Surrogate-model predictions

cubic Rb₂PbCl₆(111) covered by rhombohedral RbSmS₂(0001)
functional: surrogate r2SCAN+rVV10
work of separation: 0.54 J/m²

trigonal Hf₂N₂S(0001) covered by hexagonal Zr(101̄0)
functional: surrogate r2SCAN+rVV10
remark: this method failed a lab check: work of separation
work of separation: 2.93 J/m²

bcc V(110) covered by cubic Ni₃Ge(100)
functional: surrogate r2SCAN+rVV10
work of separation: 6.18 J/m²

L12 HfIr₃(100) covered by orthorhombic PtGe₂(110)
functional: surrogate r2SCAN+rVV10
work of separation: 4.05 J/m²

CuZn(110) on LaGaO3(100) (orthorhombic perovskite structure)
functional: surrogate r2SCAN+rVV10
remark: this method failed a lab check: a work of adhesion's change between two substrates
work of separation: 1.11 J/m²

orthorhombic MgSiN₂(010) covered by tetragonal Ti₅Te₄(110)
functional: surrogate r2SCAN+rVV10
remark: this method failed a lab check: work of separation
work of separation: 1.06 J/m²

L12 ThRh₃(110) covered by cubic YPt₃(110)
functional: surrogate r2SCAN+rVV10
work of separation: 4.89 J/m²

BeAl₂O₄(100) covered by Cu₃Au(111)
functional: surrogate r2SCAN+rVV10
remark: this method failed a lab check: a work of adhesion's change between two substrates
work of separation: 1.53 J/m²

cubic InP(111)A covered by TiSi₂(010) (Fddd)
functional: surrogate r2SCAN+rVV10
remark: this method failed a lab check: work of separation
work of separation: 1.63 J/m²

TiSi₂(010) (Cmcm) covered by hexagonal Mn₅Ge₃(101̄0)
functional: surrogate r2SCAN+rVV10
work of separation: 2.73 J/m²

Pm-3m ScF3(110) on I4mm BaSrTi2O6(100) [perovskite (110)]
functional: surrogate r2SCAN+rVV10
work of separation: 2.15 J/m²

trigonal BaMg₂Bi₂(101̄1) covered by tetragonal YSi₂(101)
functional: surrogate r2SCAN+rVV10
remark: this method failed a lab check: work of separation
work of separation: 0.95 J/m²

Cmcm ZrGe2(010) on Pm-3m HfIr3(110)
functional: surrogate r2SCAN+rVV10
work of separation: 5.18 J/m²

Pm-3m TmAu(100) on Fm-3m AgCl(100)
functional: surrogate r2SCAN+rVV10
remark: this method failed a lab check: work of separation
work of separation: 2.29 J/m²

Ca-terminated CaTiO₃(010) covered by Zn(0001)
functional: surrogate r2SCAN+rVV10
remark: this method failed a lab check: a work of adhesion's change between two substrates
work of separation: 0.75 J/m²

zinc-blende ZnTe(100) covered by spinel ZnRh₂O₄(110)
functional: surrogate r2SCAN+rVV10
work of separation: 1.72 J/m²

CsCl-type NdHg(111) covered by L12 CuAu₃(100)
functional: surrogate r2SCAN+rVV10
work of separation: 2.5 J/m²

P63/mmc Ti3Al(20-21) on Fm-3m Ni(111)
functional: surrogate r2SCAN+rVV10
work of separation: 5.03 J/m²

NaCl-type HoN(100) covered by hexagonal TaSi₂(0001)
functional: surrogate r2SCAN+rVV10
remark: this method failed a lab check: work of separation
work of separation: 2.13 J/m²

cubic HfC(100) covered by body-centered tetragonal In(001)
functional: surrogate r2SCAN+rVV10
work of separation: 1.6 J/m²

orthorhombic Ca₃SiO(100) covered by cubic ZrN(100)
functional: surrogate r2SCAN+rVV10
remark: this method failed a lab check: work of separation
work of separation: 0.85 J/m²

NaCl-type ThGe(100) covered by cubic LaPb₃(100)
functional: surrogate r2SCAN+rVV10
work of separation: 1.44 J/m²

hexagonal LaCu₂(0001) covered by orthorhombic FeB(001)
functional: surrogate r2SCAN+rVV10
work of separation: 2.92 J/m²

zinc-blende BeTe(110) covered by cubic K₂PtCl₆(110)
functional: surrogate r2SCAN+rVV10
work of separation: 0.2 J/m²